Predictions of a model fitted to DFT for possibly hypothetical materials:

ML-r²SCAN+rVV10 run on amorphous Si56B15La15P14 oxide (remark: a learned potential made the glass) finished: Young's modulus = 55 GPa
ML-r²SCAN+rVV10 run on amorphous (Al2O3)0.91(P2O5)0.09 (remark: a learned potential made the glass) finished: Young's modulus = 147 GPa
ML-r²SCAN+rVV10 run on amorphous (ZrO2)0.75(PbO)0.25 (remark: a learned potential made the glass) finished: Young's modulus = 92 GPa
ML-r²SCAN run on amorphous Co48Si46P6 (remark: a learned potential made the glass; the modulus is about 15% above a fully relaxed glass's) finished: Young's modulus = 186 GPa
ML-r²SCAN run on Co81Fe12B7 glass (remark: a learned potential made the glass; the modulus is about 15% above a fully relaxed glass's) finished: Young's modulus = 157 GPa
ML-r²SCAN+rVV10 run on amorphous Zr90Pt10 oxide (remark: a learned potential made the glass) finished: Young's modulus = 135 GPa
ML-r²SCAN+rVV10 run on amorphous As4Sb37Te35S24 (remark: a learned potential made the glass) finished: Young's modulus = 20.6 GPa
ML-r²SCAN+rVV10 run on amorphous Zr24Si32N18H26 (ρ = 1.967 g/cm³) (remark: a learned potential made the glass) finished: Young's modulus = 94 GPa
ML-r²SCAN+rVV10 run on amorphous Al58Ba28Si14 oxynitride with 47% N (remark: a learned potential made the glass) finished: Young's modulus = 101 GPa
ML-r²SCAN+rVV10 run on amorphous C83H10N4Si3 at 2.161 g/cm³ (remark: a learned potential made the glass) finished: Young's modulus = 223 GPa
ML-r²SCAN+rVV10 run on amorphous Ge37P37Te19Se7 (remark: a learned potential made the glass) finished: Young's modulus = 38.0 GPa
ML-r²SCAN run on amorphous Ni59Mo28La6P7 (remark: a learned potential made the glass; the modulus is about 15% above a fully relaxed glass's) finished: Young's modulus = 125 GPa
ML-r²SCAN run on Fe59W20Si11B10 glass (remark: a learned potential made the glass; the modulus is about 15% above a fully relaxed glass's) finished: Young's modulus = 176 GPa
ML-r²SCAN+rVV10 run on amorphous (TiO2)0.446(Al2O3)0.205(HfO2)0.349 (remark: a learned potential made the glass) finished: Young's modulus = 143 GPa
ML-r²SCAN+rVV10 run on amorphous (HfO2)0.619(B2O3)0.149(SiO2)0.19(K2O)0.042 (remark: a learned potential made the glass) finished: Young's modulus = 90 GPa
ML-r²SCAN+rVV10 run on amorphous (ZnO)0.628(SnO2)0.199(BaO)0.126(P2O5)0.047 (remark: a learned potential made the glass) finished: Young's modulus = 82 GPa
ML-r²SCAN+rVV10 run on amorphous Si69O5H26 (ρ = 2.599 g/cm³) (remark: a learned potential made the glass) finished: Young's modulus = 124 GPa
ML-r²SCAN+rVV10 run on amorphous As42Sb20Se25S13 (remark: a learned potential made the glass) finished: Young's modulus = 20.7 GPa
ML-r²SCAN+rVV10 run on amorphous Si0.4B0.31Bi0.19Zr0.1O0.912N0.559 (remark: a learned potential made the glass) finished: Young's modulus = 84 GPa
ML-r²SCAN+rVV10 run on amorphous Ge43Si10Se27S20 (remark: a learned potential made the glass) finished: Young's modulus = 33.8 GPa
ML-r²SCAN+rVV10 run on amorphous La61Al31Mg8 oxide (remark: a learned potential made the glass) finished: Young's modulus = 88 GPa
ML-r²SCAN+rVV10 run on amorphous Ti57H43 (ρ = 2.068 g/cm³) (remark: a learned potential made the glass) finished: Young's modulus = 118 GPa
ML-r²SCAN+rVV10 run on amorphous (Al2O3)0.587(ZrO2)0.381(WO3)0.032 (remark: a learned potential made the glass) finished: Young's modulus = 148 GPa
ML-r²SCAN+rVV10 run on amorphous B48Ca46Al6 oxide (remark: a learned potential made the glass) finished: Young's modulus = 67 GPa
ML-r²SCAN run on Fe38Co27Ta21Hf14 glass (remark: a learned potential made the glass; the modulus is about 15% above a fully relaxed glass's) finished: Young's modulus = 141 GPa
ML-r²SCAN run on Fe48W18K11B23 glass (remark: a learned potential made the glass; the modulus is about 15% above a fully relaxed glass's) finished: Young's modulus = 98 GPa
ML-r²SCAN run on Ca49Pd24Ti19Co8 glass (remark: a learned potential made the glass; the modulus is about 15% above a fully relaxed glass's) finished: Young's modulus = 31.3 GPa
ML-r²SCAN+rVV10 run on amorphous (SiO2)0.52(MgO)0.4(GeO2)0.08 (remark: a learned potential made the glass) finished: Young's modulus = 87 GPa
ML-r²SCAN+rVV10 run on amorphous (La2O3)0.34(HfO2)0.639(Ta2O5)0.02 (remark: a learned potential made the glass) finished: Young's modulus = 103 GPa
ML-r²SCAN+rVV10 run on amorphous Ti55Te45 oxide (remark: a learned potential made the glass) finished: Young's modulus = 69 GPa
ML-r²SCAN+rVV10 run on amorphous As22Sb22Te17Se39 (remark: a learned potential made the glass) finished: Young's modulus = 18.5 GPa
ML-r²SCAN+rVV10 run on amorphous Si66Al24Ca10 oxynitride with 60% N (remark: a learned potential made the glass) finished: Young's modulus = 171 GPa